Zr₅₂H₄₈ glass (ρ = 2.019 g/cm³) was studied in ML-r2SCAN+rVV10 (remark: a learned potential made the glass), where its Young modulus equals 98 GPa.
Within ML-r2SCAN, amorphous Co42Fe23Si14B21 (remark: a learned potential made the glass; the modulus is about 15% above a fully relaxed glass's) is found to have a Young modulus of 191 GPa.
Si₀.₈₉La₀.₀₇B₀.₀₄O₀.₈₉₃N₀.₇₀₁ glass was studied in ML-r2SCAN+rVV10 (remark: a learned potential made the glass), where its Young modulus equals 131 GPa.
Within ML-r2SCAN+rVV10, Y₀.₇₆Al₀.₂₄O₀.₃₄₆N₀.₇₇ glass (remark: a learned potential made the glass) is found to have a Young modulus of 117 GPa.
Within ML-r2SCAN, Fe₇₅B₁₅Se₁₀ glass (remark: a learned potential made the glass; the modulus is about 15% above a fully relaxed glass's) is found to have a Young modulus of 132 GPa.
non-crystalline Fe₈₂Co₉B₅Zr₄ was studied in ML-r2SCAN (remark: a learned potential made the glass; the modulus is about 15% above a fully relaxed glass's), where its Young modulus equals 145 GPa.
Within ML-r2SCAN+rVV10, amorphous Si95B5 oxynitride with 40% N (remark: a learned potential made the glass) is found to have a Young modulus of 133 GPa.
Hf₀.₆₈Zr₀.₁₇Al₀.₁Si₀.₀₅O₁.₅₁₇N₀.₂₈₉ glass was studied in ML-r2SCAN+rVV10 (remark: a learned potential made the glass), where its Young modulus equals 152 GPa.